compound & symmetry & theory & shear elastic modulus [GPa] \\
\hline
TiSc2B2 & #127 & ML-r2SCAN & 93 \\